Be$_2$GeSiP$_4$ (I$\bar{4}$, No. 82) by ML-r2SCAN => conduction-band effective mass 0.36 m₀
Cr1 Gd2 O8 Si1 (I-4m2), carriers: both by ML-HSE06 with spin-orbit coupling where it matters => conduction-band effective mass 1.69 m₀
Na$_2$LaAlNi$_4$O$_{10}$ (C2/c, No. 15) by ML-r2SCAN+U => conduction-band effective mass 2.24 m₀
Na$_2$HfI$_4$Cl$_2$ (C2/m, No. 12) by ML-r2SCAN+rVV10 => conduction-band effective mass 1.46 m₀
Sr$_3$CrO$_6$ (P2$_1$/c, No. 14) by ML-r2SCAN => conduction-band effective mass 2.08 m₀
ZrMnV$_2$In$_2$F$_{17}$ (P4$_1$, No. 76) by ML-r2SCAN+U => conduction-band effective mass 27.0 m₀
Cl2 N2 Pb1 (C2/m) by ML-r2SCAN+rVV10 => conduction-band effective mass 0.76 m₀
calcium carbonate (Pnma, No. 62) by ML-HSE06 with spin-orbit coupling where it matters, over all directions => conduction-band effective mass 1.17 m₀